Machine-learning estimates, not calculations

When the Ca_Ga-Mg_Ga complex in monoclinic Ga2O3 is calculated with estimated HSE06, the binding energy (positive if they attract) (Ca_Ga(0) + Mg_Ga(0) → Ca_Ga–Mg_Ga(0)) is 0.55 eV.
We ran estimated HSE06 on the S_Si-H_i complex in zinc-blende SiGe (an ordered alloy) and found that its binding energy with the Fermi level at the conduction band's bottom is 0.59 eV.
When a complex of Hf on the Sn site and a V_O vacancy in rutile SnO2 is calculated with surrogate HSE06, the fixed-charge binding energy (q = +1) is -0.07 eV.
When B on Hf's site next to Ti on Hf's site in polar orthorhombic HfO2 is calculated with ML-estimated HSE06, the pair binding energy (B_Hf(+1) + Ti_Hf(0) → B_Hf–Ti_Hf(+1)) is 0.52 eV.
When substitutional Sc on the Si sublattice next to a N atom at an interstitial site in 4H-SiC is calculated with ML-estimated HSE06, the binding energy (positive if they attract) (Sc_Si(-1) + N_i(0) → Sc_Si–N_i(-1)) is 0.58 eV.
We ran ML-HSE06 on a single Al vacancy in the first coordination shell of the Al monovacancy in α-Al2O3 [R-3c] and found that its reaction energy gain for v_Al(-1) + v_Al(-1) → v_Al–v_Al(-2) is 1.07 eV.
We ran ML-estimated HSE06 on a nearest-neighbor pair of iron substituting for zirconium and a B_Zr substitution in monoclinic ZrO2 [P21/c] and found that its binding energy for B_Zr(+1) + Fe_Zr(+1) → B_Zr–Fe_Zr(+2) is 0.43 eV.
When substitutional O on the N sublattice beside a K atom occupying a Ga site in wurtzite GaN is calculated with ML-estimated HSE06 (remark: shallow levels aren't counted), the 0/-1 charge-state transition energy above the VBM is 0.95 eV.
We ran ML-predicted HSE06 on Al on Zn's site next to I on O's site in wurtzite ZnO and found that its complex binding energy, Al_Zn(+1) + I_O(+1) → Al_Zn–I_O(+2) is -0.71 eV.
When Cd on Si's site next to interstitial Fe in diamond cubic Si [Fd-3m] is calculated with ML-predicted HSE06, the binding energy (attraction positive) for Cd_Si(-1) + Fe_i(+1) → Cd_Si–Fe_i(0) is 1.16 eV.
When the -2 state of the interstitial C atom in quartz-type GeO2 is calculated with estimated r2SCAN, the kinetic barrier to long-range diffusion is 1.97 eV.
When As on Al's site next to S on N's site in w-AlN is calculated with ML-HSE06, the binding energy for As_Al(-2) + S_N(+1) → As_Al–S_N(-1) is 2.17 eV.